Estimates, from a fitted model

# ML-estimated a lattice parameter [Å]; ML-estimated Debye temperature [kelvin]; ML-estimated volume per atom [Å³/atom]; ML-estimated bulk modulus [GPa]; ML-estimated thermal conductivity k [W/(m K)]
CdKAs (P63/mmc, No. 194) | 4.502 214 28.3 31 2.77
OsLa6NaBr12 (R-3, No. 148) | 14.04 149 34.2 23 0.64
NiIn2O4 (R3m, No. 160) | 5.972 405 12.05 180 7.9
Mn3CoSi0.3Ge0.7 (P213) | 6.77 469 12.58 130 4.76
CoSm2SrO5 (I4/mcm, No. 140) | 7.41 381 13.74 130 1.95
PdSi3 (Pm-3m, No. 221) | 4.773 324 15.80 120 21.7
Bi2Zn (I4/mcm, No. 140) | 7.21 141 27.7 44 12.8
Bi2O2.7S0.3 (R-3m) | 8.87 201 17.58 33 1.14
NiCoMnFeZr (Fm-3m, No. 225) | 5.866 350 13.85 140 12.4
Ru4SrGe12 (Im-3, No. 204) | 7.99 344 17.52 130 2.53
V0.9Ta0.1S2 (R3m) | 3.318 318 17.84 54 3.76
CCaPd3 (Pm-3m, No. 221) | 4.247 220 14.91 120 13.6
Nd0.02Er0.98AgSb2 (P4/nmm) | 4.264 223 23.7 70 18.7
TbMgTl (P-62m) | 7.54 251 25.1 60 2.13
NbY2O2 (I4/mmm, No. 139) | 3.797 397 15.85 140 14.5
Na2PbGeS4 (R3c) | 8.61 217 23.6 32 0.86
Cu2VSe4 (I-42m, No. 121) | 6.43 204 22.1 28 2.39
Ge0.24Pb0.76Se (Fm-3m, No. 225) | 6.46 173 27.7 50 1.16
PbRb2I4 (P31c, No. 159) | 7.85 103 46.9 10 0.348
Rh2KSb2 (I4/mmm, No. 139) | 4.275 193 24.1 39 14.7
Sn4Ag9Sr (I4/mcm, No. 140) | 8.81 195 20.6 72 20.6
Ti0.032B1.1Mo0.768C0.9 (P6/mmm, No. 191) | 3.624 779 8.73 290 35.3
YGa1.87Al0.13 (P6/mmm) | 4.363 337 20.9 75 17.4
In2K3I9 (P63/mmc, No. 194) | 10.13 104 43.2 11 0.407
Ru4Zn13Nd3 (Pm-3n, No. 223) | 7.18 301 16.74 110 12.6
AlRu0.04Re1.96 (I4/mmm, No. 139) | 3.020 418 14.29 270 31.9
Eu(KO)3 (P63/m) | 7.79 275 20.4 46 2.36
NiGdN (P-62m, No. 189) | 4.375 344 14.20 140 11.9
Tl0.95K0.05CdF3 (Pm-3m, No. 221) | 4.759 222 17.03 55 1.17
Tb0.06Tm0.94 (P63/mmc, No. 194) | 4.570 191 30.2 46 9.5
ErB10Rh2 (I4/mmm, No. 139) | 6.41 656 8.95 230 18.9
CoSr2I2O2 (I4/mmm, No. 139) | 4.114 207 23.1 38 2.09